Estimates for ideal, clean interfaces

formula  method  remark  work of separation (WoS) [J m-2]
rhombohedral As(0001)/tetragonal CuGaS₂(110) stack  surrogate r²SCAN+rVV10  this method failed a lab check: work of separation  0.28
tetragonal Mo₃B₂(110)/MAX-phase Zr₂InN(0001) stack  surrogate r²SCAN+rVV10  -  5.3